Task: estimate the ML-r²SCAN+U result for trigonal SrFeIrO$_{6}$ (space group P312) (remark: without LO-TO splitting).
Answer: highest-frequency Γ mode without LO–TO splitting 700 cm⁻¹

Task: estimate the ML-DFT-r2SCAN result for monoclinic Y$_{12}$Ta$_{3}$AsO$_{28}$ (space group C2/m).
Answer: predicted band gap 3.6 eV

Q: What does ML-DFT-r2SCAN give for non-crystalline Al$_{13}$Hf$_{14}$Ni$_{73}$ (remark: a learned potential made the glass)?
A: The density (d) is 9.6 g/cm³.

Task: estimate the ML-DD-RSH-CAM with spin-orbit coupling result for tetragonal K$_{2}$CaSnO$_{4}$ (space group I$\bar{4}$).
Answer: predicted band gap 6.6 eV